Estimates from a network trained on simulations for possibly hypothetical materials (not calculations)

| crystal | theory | density [g/cm³] |
|---|---|---|
| Si23.5Y10.5Ti1.1O64.9 glass | an ML model of a learned potential | 3.12 |
| Al25.6Si15.7O37N21.7 glass | an ML model of a learned potential | 2.87 |
| amorphous Ge45Ga15Sb10S30 | an ML model of a learned potential | 4.38 |
| Sb3Te7 glass | an ML model of a learned potential | 6.09 |